Estimates, from a fitted model

For each compound: ML-estimated optical dielectric constant; ML-estimated microhardness [GPa]; ML-estimated band-gap energy [eV]
BaLaAlO4: 3.75 6.8 5.9
Bi2Ge2SeTe4: 32.5 0.71 0.39
La3MnS7Sb: 6.9 2.9 1.8
CeMn4N12: 6.7 5.4 2.0
Cl4CsEr: 2.76 0.73 6.8
Cr2Fe0.3Cu0.7S4: 11.5 4.1 0.78
Ho12Mg3Nb2O26: 3.93 10 4.2
Sb1.98Cr0.02Te3: 49.3 0.71 0.27
CdAs2O4: 3.86 2.7 3.7
P2SiSr: 8.1 6.6 1.9
Al4CsInS8: 4.28 2.6 3.5
Cl3Tl: 3.59 0.46 3.4
P0.81Mo0.19O2: 2.95 6.0 3.2
Br2GeI4Pd: 5.9 1.0 1.5
FeNNiO5: 4.20 4.2 2.3
Cr2MnSe4: 9.4 3.2 1.1
Ge3Li2S10SeTa2: 7.0 2.6 1.8
Cs4Ni3F9.5I0.5: 2.28 2.0 4.2
SSb2Sn2Te4: 33.1 0.70 0.57
B2FeS4: 6.9 5.3 2.0
YbInP2: 10.8 5.4 1.2
AlKS2: 3.63 1.3 4.5
Cu3O12SrZr4: 5.0 11 2.0
InAuO3 (Pnma): 5.6 6.2 2.2